Estimates, from a fitted model

Columns: ML-estimated band-gap energy [eV]; ML-estimated heat of formation [eV/atom]; ML-estimated highest optical mode frequency [meV]; ML-estimated θ_D [kelvins]; ML-estimated shear modulus μ [GPa]
Rb3Li12B3Te2H20: 4.24, -0.52, 236, 337, 14.3
As₀.₁P₀.₉: 0.39, -0.04, 60.8, 303, 22.5
Sr₂As₀.₉₂P₀.₀₈: 0.51, -1.03, 24.1, 231, 23.2
CsK₂As: 0.90, -0.48, 15.6, 157, 7.1
BaCeGe₂Se₆: 1.76, -1.28, 35.7, 198, 17.6
ScTa₂NTe₅: 0.14, -0.79, 64.0, 178, 23.2
CdTeBr: 2.17, -0.62, 24.3, 148, 10.9
Sn₀.₂₈Te₀.₂Pb₀.₈Se₀.₇₂: 0.15, -0.42, 10.4, 176, 23.4
La₁.₈Y₁.₂Ga₅S₁₂: 2.56, -1.50, 50.2, 301, 28.7
NbO₀.₈₉Br₀.₃N₀.₇: 1.39, -1.92, 105, 359, 57
InP₀.₇Sb₀.₃: 0.82, -0.27, 38.7, 261, 29.5
Ag₂HgSnTe₄: 0.33, -0.15, 22.7, 148, 13.5
Al₀.₀₂Si₀.₉₈: 1.11, -0.03, 65.4, 604, 57
SrLu6Ge7O24: 5.33, -2.87, 113, 410, 55
LiV₀.₉₂Fe₀.₀₈O₃: 2.21, -2.39, 118, 457, 29.7
P₂S₅: 3.08, -0.24, 78.3, 210, 8.5